Surrogate-model predictions

| crystal | method | remark | work of separation [J/m²] |
|---|---|---|---|
| CuAu (101) on BeO (11-20) | surrogate r2SCAN+rVV10 | this method failed a lab check: work of separation | 0.69 |
| tetragonal PbTiO3 (210) on Cs2O (10-14) | surrogate r2SCAN+rVV10 | - | 1.69 |
| Zn (0001) on Mo3Si (110) | surrogate r2SCAN+rVV10 | - | 3.95 |
| LaCu2 (0001) on Ru (10-10) | surrogate r2SCAN+rVV10 | - | 3.53 |
| Sr (111)/MoC (10−10) interface | surrogate r2SCAN+rVV10 | this method has passed no lab check, and failed one on pairs that react | 2.47 |
| Pca21 CoAsS(010) on F-43m ZnS(110) | surrogate r2SCAN+rVV10 | - | 0.3 |
| TiSi (001) on Hf5Ge3 (10-11) | surrogate r2SCAN+rVV10 | - | 3 |
| Cu2ZnGeS4 (110) on ScNiBi (110) | surrogate r2SCAN+rVV10 | - | 1.34 |
| AlP (110) on MgGeAs2 (100) | surrogate r2SCAN+rVV10 | - | 1 |
| Zr9S2 (001) on YZn (100) | surrogate r2SCAN+rVV10 | - | 3.28 |
| As2Te3 (100) on CsS (011) | surrogate r2SCAN+rVV10 | - | 0.2 |
| TmTl (110) on LaNi2 (111) | surrogate r2SCAN+rVV10 | - | 1.98 |